Surrogate-model predictions

* Ccce AuSn4(010) on Cmcm NbB(010): ML-predicted r2SCAN+rVV10 work of separation W_sep 3.19 J/m^2
* MgTiO₃ (0001) [R-3] with a Ni₃C (01-12) [R-3c] overlayer: ML-predicted r2SCAN+rVV10 (remark: this method failed a lab check: work of separation) work of separation W_sep 1.96 J/m^2
* MoTe₂ (001) [P2₁/m] with a PrMg₂ (111) [Fd-3m] overlayer: ML-predicted r2SCAN+rVV10 work of separation W_sep 1.57 J/m^2
* Fd-3m YIr2(100) on I-4 ZnGa2Te4(100): ML-predicted r2SCAN+rVV10 (remark: this method failed a lab check: work of separation) work of separation W_sep 2.16 J/m^2
* NaLuS₂ (10-14) [R-3m] with a LiZnP (110) [F-43m] overlayer: ML-predicted r2SCAN+rVV10 work of separation W_sep 0.8 J/m^2
* SrTl (100) [Pm-3m] with a PtSi (011) [Pnma] overlayer: ML-predicted r2SCAN+rVV10 work of separation W_sep 2.1 J/m^2
* W₂C (010) [Pbcn] with a ThTe (111) [Pm-3m] overlayer: ML-predicted r2SCAN+rVV10 work of separation W_sep 3.77 J/m^2
* ZrS (001) [P4/nmm] with a ZrGe₂ (010) [Cmcm] overlayer: ML-predicted r2SCAN+rVV10 work of separation W_sep 1.51 J/m^2